{"formula": "LaZrNi8B2", "sg": "P6/mmm", "xc": "ML-r2SCAN", "bulk modulus [GPa]": 181}